At the ML-r²SCAN+rVV10 level, melt-quenched amorphous tin gallium titanium oxide (Ga/(Sn+Ga+Ti) = 0.14, Ti/(Sn+Ga+Ti) = 0.08) (remark: a learned potential made the glass) shows a density of 6.26 g/cm³.
At the ML-HSE06 hybrid DFT level, a substitutional F impurity at the S site in InAlSi₂S₆ [I4/mcm, No. 140] (remark: further charges may be stable) shows a transition level above valence band (+1/0) of 1.97 eV.
At the ML-r2SCAN meta-GGA level, Ge (111) contacted by ScSe shows an interface energy of 0.24 J/m².
According to ML-r2SCAN meta-GGA, Zr₂Pt₂₁N₆ [Fm-3m, No. 225] has a shear modulus of 54 GPa.
At the ML-HSE06 hybrid DFT level, BTiSn [P6₃/mmc, No. 194] shows an estimated band gap of 0.00 eV.
At the ML-HSE06 hybrid DFT level, ZnMgInS4 [Imma] shows an estimated band gap of 0.00 eV.
At the ML-r²SCAN+rVV10 with HSE06 band edges level, P-3m1 Ta2C(01-11) on P63mc MgTe(10-10) (remark: this method failed a lab check) shows an electron barrier of 1.40 eV.
According to ML-r²SCAN+rVV10 with HSE06 band edges, a substitutional N impurity at the Sb site in Al₂SbAs [I-42d, No. 122] (at the chemical potential limit most favorable to the defect) (remark: further charges may be stable) has a formation energy with Fermi level in mid gap of 2.46 eV.
At the ML-r²SCAN+rVV10 with HSE06 band edges level, a Rb-on-Sr antisite defect in Rb₂SrThSe₄ [P2/m, No. 10] (remark: further charges may be stable) shows a transition level above valence band (0/-1) of 0.50 eV.
At the ML-r2SCAN meta-GGA level, a dilute Sc solute in Zr [P6₃/mmc, No. 194] shows a heat of solution from its element of -0.02 eV.
At the ML-r²SCAN+rVV10 level, amorphous Ge26Se50S24 (remark: a learned potential made the glass) shows a density of 3.62 g/cm³.
At the ML-r2SCAN meta-GGA level, CuZnGaSe3 [C2221] (at 300 K) shows an isotopically pure lattice thermal conductivity of 8.5 W/(m K).
At the ML-r2SCAN meta-GGA level, the (0001) surface of Li₂Ni₆RhH₉ [P-3m1, No. 164] shows a work function of 3.91 eV.
According to ML-r2SCAN meta-GGA, the (01-11) surface of Zr₂N₂Se [P-3m1, No. 164] (from the bulk band edges) has an ionization energy of 5.06 eV.
At the ML-r2SCAN meta-GGA level, AgCuSc2O4 [P-6m2] shows a formation energy of -2.56 eV/atom.
At the ML-r²SCAN+rVV10 with HSE06 band edges level, Mo (100)/monolayer h-BN (remark: this method failed a lab check) shows an electron barrier of 1.91 eV.